Values estimated by a neural network for materials that may not exist:

Calculations on rhombohedral Li3ScSe3 (space group R-3) with ML-r²SCAN yield an electronic permittivity by r2SCAN of 5.46.
With ML-HSE, we obtain for orthorhombic Dy2MnNi2GeO8 (space group Pnma) an electronic permittivity of 4.11.
With ML-r2SCANh, we obtain for trigonal PbBe15O16 (space group P3) an electronic permittivity of 3.28.
Calculations on Fr3Ba4Nb2V5O23 (space group P31m) with ML-r²SCAN yield an electronic permittivity of 3.51.
Calculations on rhombohedral Ba2CaB2S6 (space group R-3m) with ML-r2SCAN and r2SCAN+rVV10 yield an electronic permittivity of 4.54.
With ML-HSE06+D3, we obtain for monoclinic LaMoO4Cl (lanthanum chloromolybdate) (space group Pc) an electronic permittivity of 3.82.
With ML-r²SCAN, we obtain for monoclinic Ag2HgSiO4 (space group Pc) an electronic permittivity by r2SCAN of 5.10.
With ML-r2SCANh, we obtain for orthorhombic Y2InSbO7 (space group Imma) an electronic permittivity of 3.83.
Calculations on H27C29N5O4 (space group Fdd2) with ML-r²SCAN yield an electronic permittivity by r2SCAN of 2.86.
Calculations on triclinic In2Si2Sn2Se11 (space group P1) with ML-r2SCAN and r2SCAN+rVV10 yield an electronic permittivity of 6.76.
With ML-HSE, we obtain for Sr3CoPtO6 (space group C2/c) an electronic permittivity of 4.16.
With ML-HSE, we obtain for rhombohedral Tl5Gd3O12 (space group R-3) an electronic permittivity of 4.99.
With ML-r²SCAN, we obtain for monoclinic Nd2Te2WO10 (space group C2/c) an electronic permittivity of 4.37.
Calculations on monoclinic Ta4Pt2S9O3F4 (space group C2/c) with ML-r2SCAN and r2SCAN+rVV10 yield an electronic permittivity of 6.69.
Calculations on trigonal Cs3Y7Mg3S15 (space group P-3) with ML-r²SCAN yield an electronic permittivity by r2SCAN of 4.75.
With ML-r²SCAN, we obtain for rhombohedral LiMgGa3Te4Se2 (space group R3m) an electronic permittivity by r2SCAN of 7.45.